Machine-learning estimates, not calculations

1. cubic Ni3Si(100) covered by tetragonal Hf3Ge2(110): surrogate r²SCAN+rVV10 interface separation energy 4.64 J/m2
2. CuPd(110) on VB(111) (CrB structure): surrogate r²SCAN+rVV10 (remark: this method has passed no lab check, and failed one on pairs that react) work of interfacial separation per unit area 4.07 J/m2
3. trigonal Co2AlSi2(0001) covered by cubic MgAg(111): surrogate r²SCAN+rVV10 interface separation energy 2.2 J/m2
4. orthorhombic TaB(010) covered by hexagonal TaB2(0001): surrogate r²SCAN+rVV10 interface separation energy 6.25 J/m2
5. Ca(111)/Ta-terminated tungsten carbide-structured TaN(0001) interface: surrogate r²SCAN+rVV10 (remark: this method has passed no lab check, and failed one on pairs that react) work of interfacial separation per unit area 2.64 J/m2
6. Ti(0001)/ReB2(10−10) interface: surrogate r²SCAN+rVV10 (remark: this method has passed no lab check, and failed one on pairs that react) work of interfacial separation per unit area 5.96 J/m2
7. W(111) [Im-3m] covered by cubic Ti2C(111): surrogate r²SCAN+rVV10 interface separation energy 4.69 J/m2
8. Ir(001)/HfGeO4(112) interface: surrogate r²SCAN+rVV10 (remark: this method failed a lab check: a work of adhesion's change between two substrates) work of interfacial separation per unit area 2.13 J/m2
9. trigonal Ta2C(0001) covered by tetragonal TiGa3(112): surrogate r²SCAN+rVV10 interface separation energy 4.13 J/m2
10. cubic LiTl(110) covered by cubic Ag(100): surrogate r²SCAN+rVV10 interface separation energy 1.68 J/m2
11. hexagonal AgCoO2(10-10) covered by cubic PbF2(110): surrogate r²SCAN+rVV10 interface separation energy 0.5 J/m2
12. cubic ZnCr2O4(110) covered by hexagonal WC(10-10): surrogate r²SCAN+rVV10 (remark: this method failed a lab check: work of separation) interface separation energy 1.46 J/m2
13. cubic SrF2(110) covered by cubic Ag(110): surrogate r²SCAN+rVV10 (remark: this method failed a lab check: work of separation) interface separation energy 0.69 J/m2
14. cubic RuSe2(100) covered by cubic TiRe(100): surrogate r²SCAN+rVV10 (remark: this method failed a lab check: work of separation) interface separation energy 3.14 J/m2
15. Fm-3m CaTe(100) on P4/nmm LaOCl(001): surrogate r²SCAN+rVV10 interface separation energy 0.26 J/m2
16. cubic Lu2O3(110) covered by monoclinic ZrS3(001): surrogate r²SCAN+rVV10 interface separation energy 0.6 J/m2
17. Cmcm NiB(010) on R32 Ni3S2(10-11): surrogate r²SCAN+rVV10 interface separation energy 1.96 J/m2
18. cubic ZrW2(100) covered by cubic Pd3Sn(100): surrogate r²SCAN+rVV10 interface separation energy 5.12 J/m2
19. rhombohedral Bi2Se3(0001) covered by orthorhombic PtF4(100): surrogate r²SCAN+rVV10 interface separation energy 0.43 J/m2
20. rhombohedral LaSb5O12(10-14) covered by cubic Gd2Sn2O7(110): surrogate r²SCAN+rVV10 interface separation energy 1.3 J/m2
21. P63/mmc Ta2AlC(0001) on Pm-3m BaNbO3(100): surrogate r²SCAN+rVV10 interface separation energy 2.71 J/m2
22. cubic Ge(100) covered by tetragonal CuInSe2(110): surrogate r²SCAN+rVV10 interface separation energy 0.89 J/m2
23. P-3m1 CaMg2As2(0001) on P-421m BaSe3(100): surrogate r²SCAN+rVV10 interface separation energy 1.07 J/m2
24. cubic CsH(100) covered by hexagonal MoC(10-10): surrogate r²SCAN+rVV10 (remark: this method failed a lab check: work of separation) interface separation energy 0.56 J/m2
25. hexagonal Ni3N(10-11) covered by hexagonal Ti3Al(10-10): surrogate r²SCAN+rVV10 interface separation energy 5.15 J/m2
26. I4/mmm Hf3Te2(001) on Pnma CoB(110): surrogate r²SCAN+rVV10 interface separation energy 0.89 J/m2
27. rhombohedral GaGeTe(0001) covered by trigonal Te(10-10): surrogate r²SCAN+rVV10 interface separation energy 0.24 J/m2
28. rhombohedral As(0001) covered by orthorhombic BaPd(010): surrogate r²SCAN+rVV10 interface separation energy 0.8 J/m2
29. cubic Ba3SnO(111) covered by rhombohedral Bi(0001): surrogate r²SCAN+rVV10 interface separation energy 0.99 J/m2
30. hexagonal NbN(10-10) covered by orthorhombic Mo2C(101): surrogate r²SCAN+rVV10 interface separation energy 3.44 J/m2
31. Ni(111)/InTaO4(010) interface: surrogate r²SCAN+rVV10 (remark: this method failed a lab check: a work of adhesion's change between two substrates) work of interfacial separation per unit area 1.75 J/m2
32. Pd(001)/Sr2TiO4(001) interface: surrogate r²SCAN+rVV10 (remark: this method failed a lab check: a work of adhesion's change between two substrates) work of interfacial separation per unit area 1.2 J/m2